Q: What does ML-r2SCAN+rVV10 give for C8H10Ag2N6O4S (No. 15)?
A: The distance to the next valence band is 0.00 eV.

Task: estimate the ML-DFT-r2SCAN result for orthorhombic TiLa2O5.
Answer: distance to the next valence band 0.00 eV

Q: What does ML-DFT-r2SCAN give for TiAg2H2Ru2S3O8 (No. 2)?
A: The distance to the next valence band is 0.07 eV.

Task: estimate the ML-r2SCAN+rVV10 result for Sr2ZnSb2 (Ibam).
Answer: distance to the next valence band 0.01 eV

Q: What does ML-DFT-r2SCAN give for WONI (No. 62)?
A: The distance to the next valence band is 0.00 eV.

Task: estimate the ML-r2SCAN+rVV10 result for aluminum bromide (AlBr3) (No. 14).
Answer: distance to the next valence band 0.00 eV

Q: What does ML-DFT-r2SCAN give for AlRbAs2O7 (No. 2)?
A: The distance to the next valence band is 0.04 eV.

Task: estimate the ML-r2SCAN+rVV10 result for PdAgRb2Br5 (No. 123).
Answer: distance to the next valence band 0.56 eV

Q: What does ML-DFT-r2SCAN give for Mg2CsRbH6 (No. 123)?
A: The distance to the next valence band is 0.51 eV.

Q: What does ML-r2SCAN+rVV10 give for KNaSnGeSb2 (P-4)?
A: The distance to the next valence band is 0.25 eV.

Task: estimate the ML-DFT-r2SCAN result for AlZnY3S7 (No. 166).
Answer: distance to the next valence band 0.02 eV

Task: estimate the ML-DFT-r2SCAN result for Y2SrF8 (No. 12).
Answer: distance to the next valence band 0.09 eV

Task: estimate the ML-r2SCAN+rVV10 result for Sn7H9ClN4O2 (No. 2).
Answer: distance to the next valence band 0.21 eV

Q: What does ML-r2SCAN+rVV10 give for C22H32N12O10Mg (P-1)?
A: The distance to the next valence band is 0.04 eV.

Task: estimate the ML-DFT-r2SCAN result for GaRbK2O3 (No. 12).
Answer: distance to the next valence band 0.01 eV

Q: What does ML-r2SCAN+rVV10 give for LiBe2InBr4Cl2 (P21/m)?
A: The distance to the next valence band is 0.01 eV.

Q: What does ML-DFT-r2SCAN give for Mg3SiO (No. 221)?
A: The distance to the next valence band is 0.00 eV.

Task: estimate the ML-r2SCAN+rVV10 result for As4O9 (R-3c).
Answer: distance to the next valence band 0.00 eV

Task: estimate the ML-r2SCAN+rVV10 result for BiPrRb4K2TeAs2 (No. 187).
Answer: distance to the next valence band 0.01 eV

Q: What does ML-DFT-r2SCAN give for MgK4Te2O8 (No. 2)?
A: The distance to the next valence band is 0.29 eV.

Task: estimate the ML-DFT-r2SCAN result for Sc3Ag6Sb3Te4Se8 (P-1).
Answer: distance to the next valence band 0.16 eV

Task: estimate the ML-r2SCAN+rVV10 result for C12H28N12O2 (No. 2).
Answer: distance to the next valence band 0.08 eV

Task: estimate the ML-r2SCAN+rVV10 result for C18H14I4N2O6 (No. 2).
Answer: distance to the next valence band 0.06 eV

Q: What does ML-DFT-r2SCAN give for Ti4SrNa2K2F22 (No. 9)?
A: The distance to the next valence band is 0.00 eV.